Ca4Nd2O7 in P21/c was studied in ML-GW (G0W0 from r2SCAN) (remark: 4f levels left out), where its predicted minimum direct band gap with spin-orbit coupling equals 5.8 eV. Within ML-HSE06, YGdO2Cl2 in P4mm is found to have a predicted minimum direct band gap with spin-orbit coupling of 6.1 eV.